Machine-learning estimates, not calculations

Q: What does ML-predicted r2SCAN+rVV10 give for the ZrAl3(001) (I4/mmm)/TiSi2(010) (Fddd) interface?
A: The work of interfacial separation is 2.7 J m⁻².

Task: estimate the ML-predicted r2SCAN+rVV10 result for the SrBi2Ta2O9(100) (Cmc2_1)/SrSnO3(010) (Pnma) interface.
Answer: work of interfacial separation 1.8 J m⁻²

Task: estimate the ML-predicted r2SCAN+rVV10 result for the ZrAl3(101) (I4/mmm)/Ti2InN(0001) (P6_3/mmc) interface.
Answer: work of interfacial separation 3.7 J m⁻²

Task: estimate the ML-predicted r2SCAN+rVV10 result for Pm-3m BaMoO3(100) on I4/mcm SrS2(112) (remark: this method failed a lab check: work of separation).
Answer: work of interfacial separation 1.7 J m⁻²

Task: estimate the ML-predicted r2SCAN+rVV10 result for the SiS2(010) (Ibam)/InGaN2(010) (Pmc2_1) [wurtzite (10-10)] interface.
Answer: work of interfacial separation 0.4 J m⁻²

Task: estimate the ML-predicted r2SCAN+rVV10 result for the Nb3Se4(10-10) (P6_3/m)/NiTe2(0001) (P-3m1) interface.
Answer: work of interfacial separation 1.1 J m⁻²

Task: estimate the ML-predicted r2SCAN+rVV10 result for the ZnO(10-10) (P6_3mc)/ScAlCO(01-12) (R-3m) interface.
Answer: work of interfacial separation 1.6 J m⁻²

Task: estimate the ML-predicted r2SCAN+rVV10 result for the TmIn3(110) (Pm-3m)/Fe4N(110) (Pm-3m) interface.
Answer: work of interfacial separation 2.8 J m⁻²

Q: What does ML-predicted r2SCAN+rVV10 give for the Nb3S4(10-10) (P6_3/m)/ZrTe(11-20) (P-6m2) interface?
A: The work of interfacial separation is 1.4 J m⁻².

Task: estimate the ML-predicted r2SCAN+rVV10 result for the CoGe(110) (C2/m)/LiPb(11-20) (R-3m) interface.
Answer: work of interfacial separation 1.7 J m⁻²

Task: estimate the ML-predicted r2SCAN+rVV10 result for P4/mbm Ta3B2(100) on Fm-3m NdTe(100).
Answer: work of interfacial separation 2.3 J m⁻²

Q: What does ML-predicted r2SCAN+rVV10 give for the Nb4AlC3(0001) (P6_3/mmc)/Ru2Si(100) (Pnma) interface?
A: The work of interfacial separation is 5.2 J m⁻².

Task: estimate the ML-predicted r2SCAN+rVV10 result for the YZn(100) (Pm-3m)/KI(100) (Fm-3m) interface (remark: this method failed a lab check: work of separation).
Answer: work of interfacial separation 0.4 J m⁻²

Task: estimate the ML-predicted r2SCAN+rVV10 result for Fm-3m BaF2(110) on P21/c LaTaO4(001).
Answer: work of interfacial separation 0.9 J m⁻²

Task: estimate the ML-predicted r2SCAN+rVV10 result for the LiPd(0001) (P-6m2)/Pt(100) (Fm-3m) interface.
Answer: work of interfacial separation 4.2 J m⁻²

Q: What does ML-predicted r2SCAN+rVV10 give for the La2TiO5(001) (Pnma)/InGaP2(100) (P-4m2) [zincblende (110)] interface?
A: The work of interfacial separation is 1.4 J m⁻².

Q: What does ML-predicted r2SCAN+rVV10 give for the Pd(111) (Fm-3m)/LaZn5(0001) (P6/mmm) interface?
A: The work of interfacial separation is 4 J m⁻².

Task: estimate the ML-predicted r2SCAN+rVV10 result for the NiGe(101) (Pnma)/Sm2O2Te(101) (I4/mmm) interface (remark: this method failed a lab check: work of separation).
Answer: work of interfacial separation 1.1 J m⁻²

Q: What does ML-predicted r2SCAN+rVV10 give for the NiGe(101) (Pnma)/AgCuS(100) (Cmcm) interface (remark: this method failed a lab check: work of separation)?
A: The work of interfacial separation is 1.7 J m⁻².

Task: estimate the ML-predicted r2SCAN+rVV10 result for the La2O2S(0001) (P-3m1)/MgCN2(01-12) (R-3m) interface.
Answer: work of interfacial separation 0.7 J m⁻²

Q: What does ML-predicted r2SCAN+rVV10 give for the ScRh3(110) (Pm-3m)/Ca2GeO4(010) (Pnma) interface (remark: this method failed a lab check: work of separation)?
A: The work of interfacial separation is 1.6 J m⁻².

Q: What does ML-predicted r2SCAN+rVV10 give for the Sc5Ge3(10-10) (P6_3/mcm)/Hf5Ge3(10-11) (P6_3/mcm) interface?
A: The work of interfacial separation is 3 J m⁻².

Q: What does ML-predicted r2SCAN+rVV10 give for the TiN(100) (Fm-3m)/TmTl(100) (Pm-3m) interface?
A: The work of interfacial separation is 2 J m⁻².

Task: estimate the ML-predicted r2SCAN+rVV10 result for the Ti5Si4(001) (P4_12_12)/SrCaSi(100) (Pnma) interface (remark: this method failed a lab check: work of separation).
Answer: work of interfacial separation 1.8 J m⁻²